Estimated by a model fitted to DFT

estimated HSE run on monoclinic hafnium oxide (space group P2₁/c), cadmium-for-hafnium substitution paired with a scandium-for-hafnium substitution finished: E_bind (positive if bound) for Fermi level in the middle of the gap = -0.33 eV